Estimates for ideal, clean interfaces

With ML-r2SCAN+rVV10, we obtain for Fdd2 Au2O3(100) on Fd-3m Si(111) a W_sep of 4.3 J/m^2.
With ML-r2SCAN+rVV10, we obtain for Pnnm CrB4(101) on P4/mmm FeNi(001) a W_sep of 4.5 J/m^2.
Calculations on Ru(0001)/SrF2(111) with ML-r2SCAN+rVV10 (remark: this method failed a lab check: work of separation) yield a W_sep of 0.6 J/m^2.
Calculations on Im-3m Ta(100) on P-3m1 CaZn2As2(10-11) with ML-r2SCAN+rVV10 (remark: this method failed a lab check: work of separation) yield a W_sep of 2.1 J/m^2.
With ML-r2SCAN+rVV10, we obtain for Pnma CaTiO3(010) on I-4 ZnAl2Se4(100) a W_sep of 0.4 J/m^2.
With ML-r2SCAN+rVV10, we obtain for YB4(100)/GaAs(111)A (remark: this method failed a lab check: work of separation) a W_sep of 2.2 J/m^2.
With ML-r2SCAN+rVV10, we obtain for Ti(0001) on TiSi2(111) (C49 structure) (remark: this method has passed no lab check, and failed one on pairs that react) a W_sep of 4.3 J/m^2.
With ML-r2SCAN+rVV10, we obtain for Au(111)/Pd7Se2(100) a W_sep of 2.3 J/m^2.
With ML-r2SCAN+rVV10, we obtain for Cu2O(110)/TiS3(001) a W_sep of 0.9 J/m^2.
Calculations on TaSi2(10-11)/ScS(100) with ML-r2SCAN+rVV10 yield a W_sep of 1.5 J/m^2.
With ML-r2SCAN+rVV10, we obtain for AgInSe2(110)/Cu2HgSiTe4(110) a W_sep of 0.7 J/m^2.
Calculations on Pb(111) on N-ended TaN(0001) (tungsten carbide structure) with ML-r2SCAN+rVV10 (remark: this method has passed no lab check, and failed one on pairs that react) yield a W_sep of 1.6 J/m^2.
With ML-r2SCAN+rVV10, we obtain for ScPt3(100)/FePd(101) a W_sep of 3.6 J/m^2.
With ML-r2SCAN+rVV10, we obtain for Nb(111)/Nb3Au(111) a W_sep of 4.2 J/m^2.
Calculations on Tm(0001)/LuIr2(111) with ML-r2SCAN+rVV10 yield a W_sep of 4.4 J/m^2.
Calculations on P-6m2 MoP(10-10) on Pnnm Zr2Se(010) with ML-r2SCAN+rVV10 yield a W_sep of 3.1 J/m^2.
Calculations on MoGe2(101)/RbI(100) with ML-r2SCAN+rVV10 (remark: this method failed a lab check: work of separation) yield a W_sep of 0.6 J/m^2.
Calculations on Ag(001) on MoSi2(101) (molybdenum disilicide structure) with ML-r2SCAN+rVV10 (remark: this method has passed no lab check, and failed one on pairs that react) yield a W_sep of 2.4 J/m^2.
Calculations on PtCoO2(01-12)/SrZrN2(10-14) with ML-r2SCAN+rVV10 (remark: this method failed a lab check: work of separation) yield a W_sep of 1.4 J/m^2.
Calculations on R-3m Ti8C5(01-12) on Fm-3m VN(100) with ML-r2SCAN+rVV10 yield a W_sep of 2.3 J/m^2.
Calculations on ZrRh3(111)/Na(110) with ML-r2SCAN+rVV10 yield a W_sep of 1.5 J/m^2.
With ML-r2SCAN+rVV10, we obtain for the Co2Si-type Ni2Si(100)/Al(111) interface (remark: this method has passed no lab check, and failed one on pairs that react) a W_sep of 3.1 J/m^2.
With ML-r2SCAN+rVV10, we obtain for Nb3Pt(110)/Ti3Ge(110) a W_sep of 3.9 J/m^2.
Calculations on V3Si(100)/CdAs2O6(10-12) with ML-r2SCAN+rVV10 (remark: this method failed a lab check: work of separation) yield a W_sep of 3.8 J/m^2.